| formula | space group | case | functional | remark | result |
|---|---|---|---|---|---|
| Rb<sub>2</sub>ZrP<sub>2</sub> | P4<sub>2</sub>/mcm, no. 132 | - | ML-r2SCAN+rVV10 | without LO-TO splitting | ω<sub>max</sub>(Γ) 389 1/cm |
| BaIn<sub>2</sub>Zn<sub>4</sub>Al | F-43m, no. 216 | - | ML-r2SCAN meta-GGA | - | plasma energy 5.73 eV |
| Al<sub>0.4375</sub>Ga<sub>0.5625</sub>As<sub>0.4375</sub>Sb<sub>0.5625</sub>/In<sub>0.6875</sub>Al<sub>0.0625</sub>Ga<sub>0.25</sub>As heterojunction, strained to In<sub>0.375</sub>Al<sub>0.625</sub>As (001) | - | - | ML-HSE06 with spin–orbit coupling | this method failed a lab check | barrier height for holes going from the first layer to the second layer 0.28 eV |
| Eu2ZnP2 | Cmc21 | (100) surface | ML-BEEF-vdW, on RPBE's structures | - | E<sub>ads</sub> of CO (BEEF-vdW) -0.73 eV |
| amorphous Y39Al34Si15Sc12 oxide | - | - | an ML model of a learned potential | - | mass density ρ<sub>m</sub> 3.94 g cm⁻³ |
| largely disordered CdPt gate electrode on Al<sub>2</sub>O<sub>3</sub>, with 2 O/nm² at the interface | - | - | ML-r2SCAN meta-GGA | a learned potential made the glass; this method failed a lab check | effective gate work function φ<sub>m</sub>,eff 5.24 eV |
| ordered Cd<sub>0.5</sub>Hg<sub>0.5</sub>Se | Pmc2<sub>1</sub>, no. 26 | migration of the Hg vacancy, ion charge: 2, path: the easiest | ML-r2SCAN on a learned potential's paths | - | diffusion energy barrier 0.86 eV |
| KTaO<sub>3</sub>/Sr<sub>0.5</sub>Ca<sub>0.5</sub>Sn<sub>0.5</sub>Ti<sub>0.5</sub>O<sub>3</sub> heterojunction, strained to KTaO<sub>3</sub> (001) | - | - | an ML model of a dielectric-dependent hybrid with spin–orbit coupling | this method failed a lab check | barrier height for holes going from the first layer to the second layer 0.18 eV |
| W | Im-3m | dilute Ta solute | ML-r2SCAN meta-GGA | - | enthalpy of dissolution of the solute from its elemental form -0.53 eV |
| Si0.0625Ge0.9375/Zn0.6875Cd0.3125S on GaAs(110) | - | - | ML-HSE06 with spin–orbit coupling | this method failed a lab check | barrier height for electrons going from the first layer to the second layer -0.18 eV |
| AgMg2GaS4 | I-42m | (101) surface, from the bulk band edges | ML-r2SCAN meta-GGA | - | valence band maximum below the vacuum level 6.13 eV |
| largely disordered Al3Pt on amorphous ZrO2 with 2 O/nm² between them | - | - | ML-r2SCAN meta-GGA | a learned potential made the glass | rigid work of separation 3.15 J m-2 |